| Compound | Symmetry | Theory | Remark | Result |
|---|---|---|---|---|
| O₄SnTe₃(1 0 0) slab | I4/mmm | an ML model of the study of adsorption in HSE06+D4 (starting from r2SCAN's structures) | - | Cl* adsorption energy ΔE_ads (hybrid DFT, HSE06+D4) -0.21 eV |
| 42.4SiO₂·40ZrO₂·17.6B₂O₃ glass | - | ML-r2SCAN with HSE06's shift | a learned potential made the glass; this method failed a lab check | estimated Tauc bandgap E_g 5.70 eV |